Crystal & Symmetry & System & Method & Remark & Result \\
\hline
Na4B3W3C7 & P4/m & - & ML-DFT-r2SCAN & - & electrical resistivity at 300 K 37.1 uOhm cm \\
monoclinic ordered CaSe$_{0.2}$S$_{0.8}$ & No. 12 & - & ML-DFT-r2SCAN & - & estimated band gap 2.64 eV \\
BaCaZnTe3 & C2 & Ba migration by the vacancy mechanism, charge: 2, path: the easiest & ML-HSE06 on a learned potential's paths & - & migration barrier 1.29 eV \\
NbZn3Ga3 & R-3m & (0001) surface & ML-DFT-r2SCAN & - & vacuum work function 4.33 eV \\
aluminum hafnium oxynitride glass (Al$_{0.66}$Hf$_{0.34}$O$_{0.717}$N$_{0.636}$) & - & - & ML-r2SCAN+rVV10 & a learned potential made the glass & gravimetric density 5.94 g cm⁻³ \\
rhombohedral Bi2 Rb4 Zn1 & No. 166 & (11-20) face & ML-r2SCAN+rVV10 & - & surface energy 0.25 J/m2 \\
film of Pd$_{3}$Sn(111) on MgO(100) & - & - & ML-r2SCAN+rVV10 & this method failed a lab check & work of separation (WoS) 0.78 J/m2 \\
PbS & Cmcm & (001) surface, from the bulk band edges & ML-DFT-HSE06 & - & valence band maximum below the vacuum level 5.15 eV \\